Learned estimates of DFT results for materials that may not exist:

Sn6Zr7Ra9Ba2O37 [P-31m, No. 162], at 300 K
functional: ML-r²SCAN
phonon thermal conductivity of the isotopically pure crystal: 3.8 W/mK

Zn2Gd4Sb2Se2O3 [Cm, No. 8], at 300 K
functional: ML-r²SCAN
phonon thermal conductivity of the isotopically pure crystal: 2.56 W/mK